Estimates from a network trained on simulations for possibly hypothetical materials

- monoclinic Ba5Ti2Cr5CdO19 (space group C2/c): ML-r²SCAN+U predicted electronic band gap 0.42 eV
- melt-quenched amorphous N47La53 (2.714 g/cc): ML-r²SCAN (remark: a learned potential made the glass) total dielectric constant (electronic + ionic) 19.7
- CuZr2O5 (space group P21): ML-r²SCAN CBM effective mass 8.7 m0
- molybdenum phosphide (0001)/AlInN2(010) [wurtzite (10-10)] stack: ML-r²SCAN+rVV10 with HSE06 band edges (remark: this method failed a lab check) n-type Schottky barrier 0.46 eV
- copper(001) on top of gallium oxide (01−12) (corundum type): ML-r²SCAN+rVV10 (remark: this method failed a lab check) separation work 1.52 J m⁻²
- tetragonal Sr5Bi2S10 (space group I4/m): ML-r²SCAN CBM effective mass 0.49 m0
- AlP0.6875Sb0.3125/GaAs0.5Sb0.5 heterojunction on GaAs(110): ML-HSE06 with spin–orbit coupling (remark: this method failed a lab check) electron barrier from AlP0.6875Sb0.3125 into GaAs0.5Sb0.5 0.26 eV
- YTl31O48 (space group R-3): ML-HSE predicted electronic band gap 0.43 eV
- copper(100)/single-layer antimonene: ML-r²SCAN+rVV10 with HSE06 band edges (remark: this method failed a lab check) n-type Schottky barrier 0.74 eV
- monoclinic Zr6ScZn2Te3NO11 (space group Cm), S_i defect: an ML model of the study of a defect (r²SCAN, against HSE06's band edges) (remark: further charges may be stable) mid-gap defect formation energy in the most favourable chemical-potential limit 2.72 eV
- largely disordered Zn3Pb on an a-HfO2 substrate, with 2 interfacial O atoms per nm²: ML-r²SCAN (remark: a learned potential made the glass) unrelaxed Wad 1.70 J m⁻²
- orthorhombic Mg3OsC4 (space group Immm): ML-r²SCAN Drude plasma frequency 3.14 eV
- Sc3TeO6(BO3) (space group P63), at 300 K: ML-r²SCAN isotope-pure lattice thermal conductivity (LTC) 5.9 W/m-K
- orthorhombic MnNiP (space group Pnma): ML-r²SCAN Drude plasma frequency 2.43 eV
- rhombohedral AlV5Ni5Pt (space group R3m): ML-r²SCAN shear elastic modulus 80 GPa
- a-Y0.6In0.4O1.5 in contact with silicon: ML-r²SCAN with hybrid band edges (remark: a learned potential made the glass; this method failed a lab check) electron tunneling barrier 0.15 eV
- F-43m TiPtSn(110) on P4/nmm PrOI(001): ML-r²SCAN+rVV10 (remark: this method failed a lab check) ideal work of separation (W_sep) 0.36 J m⁻²
- sodium(110) on top of silica(0001) (quartz type): ML-r²SCAN+rVV10 with HSE06 band edges n-type Schottky barrier 0.83 eV
- monoclinic Y15Ni22Sn7Ge30 (space group P2/m): ML-r²SCAN enthalpy of formation -0.62 eV atom⁻¹
- cubic Tm3Al3Sb4 (space group I-43d): ML-r²SCAN, quasi-harmonic to first order mean linear thermal expansion coefficient at 300 K from r2SCAN 14.0 ppm/K
- monoclinic Mg3In2P4 (space group C2/c): an ML model of an optimally tuned hybrid with spin-orbit coupling predicted electronic band gap 1.76 eV
- tetragonal Na5Nd4Si4O16F (space group I-4), Br_O defect, in the growth that favours it most: ML-r²SCAN with HSE06 band edges (remark: further charges may be stable) defect formation energy at mid-gap 1.43 eV
- monoclinic ordered Ca2Si0.5Ge0.5Te2.5Se1.5 (space group P2): ML-r²SCAN+rVV10 CBM effective mass 0.49 m0
- NaCd2GaF8 (space group Cmmm), (100) surface, from the bulk band edges: ML-r²SCAN valence band maximum below the vacuum level 9.13 eV